Surrogate-model predictions

compound; functional; remark; work of separation [J/m²]
MnPt(001) covered by hexagonal YSi2(10-10); surrogate r2SCAN+rVV10; -; 4.14
SrCuAs(0001) covered by AlP(111)B; surrogate r2SCAN+rVV10; -; 1.07
AlN(10-10) covered by ScPt(110); surrogate r2SCAN+rVV10; this method failed a lab check: work of separation; 2
CoGa(110) covered by Sr(0001); surrogate r2SCAN+rVV10; -; 2.02
LiZnP(110) covered by Gd2BiO2(001); surrogate r2SCAN+rVV10; this method failed a lab check: work of separation; 1.44
Sb(01-15) covered by Cu6Sn5(001); surrogate r2SCAN+rVV10; -; 1.01
I41md NbP(101) on P63/mmc Pt2Si3(0001); surrogate r2SCAN+rVV10; -; 2.6
RbAlF4(100) covered by Li2S(110); surrogate r2SCAN+rVV10; -; 0.68
SrRuO3(010) covered by TaB2(10-11); surrogate r2SCAN+rVV10; -; 2.99
Cd(0001)/NbC(001) (rock salt structure) interface; surrogate r2SCAN+rVV10; this method has passed no lab check, and failed one on pairs that react; 1.1
MgB9N(0001) covered by TiAl(101); surrogate r2SCAN+rVV10; this method failed a lab check: work of separation; 4.23
WSi2(001) covered by MoB2(10-11); surrogate r2SCAN+rVV10; -; 3.89